Surrogate-model predictions

When Fddd TiSi2(001) on Fm-3m Co2FeGa(100) is calculated with ML-r2SCAN+rVV10, the ideal work of separation (W$_{sep}$) is 4.14 J/m².
When a film of ScPt (111) on Ag$_2$BaGeS$_4$ (100) is calculated with ML-r2SCAN+rVV10 (remark: this method failed a lab check: work of separation), the ideal work of separation (W$_{sep}$) is 1.41 J/m².
When R-3c Fe2O3(01-12) on P63mc AlN(11-20) is calculated with ML-r2SCAN+rVV10, the ideal work of separation (W$_{sep}$) is 3.46 J/m².
When a film of As (0001) on Dy (0001) is calculated with ML-r2SCAN+rVV10, the ideal work of separation (W$_{sep}$) is 2.02 J/m².
We ran ML-r2SCAN+rVV10 on a film of RbLuO$_2$ (10$\bar{1}$4) on wurtzite CuI (11$\bar{2}$0) and found that its ideal work of separation (W$_{sep}$) is 0.57 J/m².
We ran ML-r2SCAN+rVV10 on Ru(0001) on KBr(110) (rock salt structure) (remark: this method failed a lab check: a work of adhesion's change between two substrates) and found that its separation work is 0.69 J/m².
We ran ML-r2SCAN+rVV10 on a film of Zr$_2$Ni (110) on TaC (100) and found that its ideal work of separation (W$_{sep}$) is 3.11 J/m².
We ran ML-r2SCAN+rVV10 on a film of Ta$_3$Al$_2$C (100) on BP (100) (remark: this method failed a lab check: work of separation) and found that its ideal work of separation (W$_{sep}$) is 3.55 J/m².
When a film of Ti$_5$Se$_4$ (110) on BeO (10$\bar{1}$0) is calculated with ML-r2SCAN+rVV10 (remark: this method failed a lab check: work of separation), the ideal work of separation (W$_{sep}$) is 0.57 J/m².
When Ta (110) on a Mo-terminated SrMoO$_3$ (001) substrate is calculated with ML-r2SCAN+rVV10 (remark: this method has passed no lab check, and failed one on pairs that react), the separation work is 3.68 J/m².
We ran ML-r2SCAN+rVV10 on a film of Ru$_5$Si$_3$ (110) on RbAu (110) (remark: this method failed a lab check: work of separation) and found that its ideal work of separation (W$_{sep}$) is 1.53 J/m².
We ran ML-r2SCAN+rVV10 on a film of Lu (0001) on V$_3$B$_4$ (001) and found that its ideal work of separation (W$_{sep}$) is 3.93 J/m².
When I4/mcm Cr5B3(112) on P63/mmc Ti(10-10) is calculated with ML-r2SCAN+rVV10, the ideal work of separation (W$_{sep}$) is 5.53 J/m².
When Immm Nb3B4(001) on Pnma TcP3(100) is calculated with ML-r2SCAN+rVV10 (remark: this method failed a lab check: work of separation), the ideal work of separation (W$_{sep}$) is 3.56 J/m².
We ran ML-r2SCAN+rVV10 on a film of AlB$_2$ (0001) on LaMg$_3$ (111) and found that its ideal work of separation (W$_{sep}$) is 3.35 J/m².
When a film of PtS (100) on Nd$_2$O$_2$Se (0001) is calculated with ML-r2SCAN+rVV10, the ideal work of separation (W$_{sep}$) is 1.23 J/m².